{"compound": "Sc2Ir5Si2B", "space_group": "P4/mbm", "system": "(100) surface plane", "method": "ML-DFT-PBEsol", "electron work function [eV]": 4.47}